Estimates for ideal, clean interfaces

YbIn (110) [Pm$\bar{3}$m] on a Mg (10$\bar{1}$0) [P6$_{3}$/mmc] substrate was studied in surrogate r2SCAN+rVV10, where its work of separation equals 1.61 J/m².

CdP$_{2}$ (110) [Pna2$_{1}$] on a ZnO (10$\bar{1}$0) [P6$_{3}$mc] substrate was studied in surrogate r2SCAN+rVV10, where its work of separation equals 0.99 J/m².